We used a machine-learned model to estimate what the named method would give for every value below; these are not calculations or measurements. Some random noise has been added.

For the relaxed film-substrate work of separation for Ce(001) bonded to anti-CdI2-type Ta2C(01-12) with 2.7 atoms/nm² of H in between (remark: not checked against measurements), the surrogate r2SCAN value is about 3.0 J/m2.
[surrogate r2SCAN] The interface segregation energy (referenced to the dopant inside the semiconductor, negative if the best interface site attracts it) for an interstitial Cu atom at the interface of Ge(001) with an overlayer of RuB2 (relaxed from COD 1510818) (remark: an idealized interface) is -1.5 eV.
Within the surrogate r2SCAN approximation, the best-site segregation energy (interface minus semiconductor interior) for substitutional Ga on the Si site located at the Si(111)/ScNi2Ga boundary (remark: an idealized interface) takes the value -1.4 eV.
In surrogate r2SCAN, the minimum segregation energy (interface minus semiconductor interior, at the most favourable site) associated with the Ag interstitial placed at the GdSi2-on-Si(110) interface (remark: an idealized interface) is -2.5 eV.
Surrogate HSE06 | the S interstitial and the Re_Hf substitutional defect side by side in monoclinic HfO2 | pair binding energy (neutral charge states, negative if unbound) | 1.62 eV
Within the surrogate r2SCAN approximation, the dopant segregation energy (positive if the dopant prefers the semiconductor interior to every interface site) for an interstitial S atom at an interface site in the CaGe2/Si(111) stack (remark: an idealized interface) takes the value -3.25 eV.
The surrogate r2SCAN+rVV10 prediction for the relaxed work of separation (cost per unit area of detaching the film, with the impurity on the more favourable face) of an interface holding P at 3.7 atoms per nm² between Nb(110) and MoO2(010) (tugarinovite structure) (remark: this method has passed no lab check, and failed one on pairs that react) is 3.01 J/m².
In this work, the pairwise binding energy for Mg on the Ga sublattice immediately neighbouring S occupying one Sb site in zinc-blende GaSb (remark: all defects neutral) at the surrogate HSE06 level is 1.86 eV.
With surrogate HSE06, the neutral-pair binding energy (positive when the pair is more stable than its separate neutral parts) for a pair of adjacent defects in silicon comprising Bi occupying one Si site and substitutional Cd on the Si site is 1.4 eV.
The table lists the surrogate r2SCAN segregation energy (dopant energy at the best interface site minus that inside the semiconductor) for Fe at an interstitial site at the boundary between Si(111) and a film of CrGe (remark: an idealized interface) as -2.3 eV.
When Pb(001)/Ta-ended TaB2(0001) (aluminium diboride structure) with S at a coverage of 1/2 ML between film and substrate (remark: not checked against measurements) is treated with surrogate r2SCAN, the relaxed separation work (lower of the values for leaving the impurity on the film or on the substrate) is 0.9 J/m2.
When TiN(001) bonded to α-cristobalite-type SiO2(001) with Zr at 1/2 monolayer coverage in between (remark: this method failed a lab check: a work of adhesion's change between two substrates) is treated with surrogate r2SCAN+rVV10, the relaxed work of adhesion is 2.7 J/m².
Q: What is the surrogate HSE06 neutral-state binding energy for Re occupying one Ge site adjacent to one Zr atom in place of a host Ge atom in SiGe, ordered as zinc blende (the real alloy is random)? A: 1.0 eV.
[surrogate r2SCAN+rVV10] The relaxed separation work for the Au(111)/NiSi2(110) (fluorite structure) interface with Cl impurities at 1.3e15 cm⁻² (remark: this method has passed no lab check, and failed one on pairs that react) is about 1.09 J/m2.
Our surrogate HSE06 estimate of the binding energy (energy released when two neutral defects form a neutral pair) for Cd substituting for Ge immediately neighbouring an extra S atom between lattice sites in Ge (Fd-3m) is 0.61 eV.
